Estimates only: a machine-learned model predicted what each named method would give, and no value below is a calculation or measurement. Some random noise has been added.

Property: minimum segregation energy (interface minus semiconductor interior, at the most favourable site); system: interstitial iron at the interface of Al$_{2}$Hf$_{2}$O$_{7}$ on Si(001) (remark: an idealized interface; a learned potential made the glass); ML-estimated DFT-r2SCAN value: -0.04 eV.
Checked the ML-estimated DFT-r2SCAN energy of segregation (dopant at the optimal interface site minus dopant in the semiconductor) for the S_Si substitutional defect at the junction of ZrGe$_{2}$ (C49) and Si(001) (remark: an idealized interface) and got -2.8 eV.
The ML-estimated DFT-r2SCAN value of the interfacial segregation energy for a single selenium atom replacing Ge placed at the RhGe-on-Ge(001) interface (remark: an idealized interface) is -3.1 eV.
The ML-estimated DFT-r2SCAN functional places the dopant segregation energy (best interface site relative to the semiconductor interior, negative if the interface is preferred) for the boron interstitial where Hf$_{2}$Ni meets Si(001) (remark: an idealized interface) at -2.4 eV.
The predicted segregation energy for an extra palladium atom between lattice sites at an interface site in the Sc$_{0.9}$Al$_{0.1}$O$_{1.5}$/Si(001) stack (remark: an idealized interface; a learned potential made the glass), using ML-estimated DFT-r2SCAN, is 0.2 eV.
We report the ML-estimated DFT-r2SCAN segregation energy (negative when the best interface site is more stable than a site inside the semiconductor) for the Ti$_{2}$Cu$_{3}$ (relaxed from COD 1525232)/Si(110) heterointerface hosting the molybdenum interstitial (remark: an idealized interface) as -1.9 eV.
Entry for gallium at a site normally held by Si in the interfacial region of Ti$_{3}$Sb (relaxed from COD 1531827)/Si(001) (remark: an idealized interface): ML-estimated DFT-r2SCAN minimum segregation energy (interface minus semiconductor interior, at the most favourable site) = -1.51 eV.
The ML-estimated DFT-r2SCAN functional places the segregation energy (energy change on moving the dopant from inside the semiconductor to its most stable interface site) for sulfur substituting for Si at the buried interface of Y$_{3}$Ge$_{5}$-covered Si(111) (remark: an idealized interface) at -1.1 eV.
Question: For the PtAl$_{2}$/Si(110) heterointerface hosting a single chromium interstitial (remark: an idealized interface), what is the segregation energy per atom (most stable interface position minus a position inside the semiconductor) in ML-estimated DFT-r2SCAN? Answer: about -2.21 eV.
Using ML-estimated DFT-r2SCAN, we find that the segregation energy per atom (most stable interface position minus a position inside the semiconductor) for one nitrogen atom in an interstitial position where W$_{5}$Si$_{3}$ meets Si(111) (remark: an idealized interface) is -1.1 eV.
